Estimates, from a fitted model

# ML-estimated a lattice parameter [Å]; ML-estimated formation enthalpy [eV per atom]; ML-estimated volume per atom [Å³/atom]; ML-estimated Debye θ [K]
TiFe0.665Co0.5Ge0.75Sb0.25 (F-43m, no. 216) is 6.5 -0.52 14.5 410
AlMgRh2 (Fm-3m, no. 225) is 5.38 -0.9 13.9 440
BaCu3Ge4O12 (Im-3, no. 204) is 8.3 -1.8 11.0 530
KGaS2 (R-3m, no. 166) is 7.8 -1.3 25 240
Fd-3m NiFeAlTe4 is 9.7 -0.34 24 200
Ce3.6La0.4PtCd (F-43m, no. 216) is 13.8 -0.58 30 150
Fd-3m SrNiSiO4 is 7.4 -2.7 12.0 520
Rb2SrPt2C8N8 (P4/mmm, no. 123) is 7.5 -0.17 20 190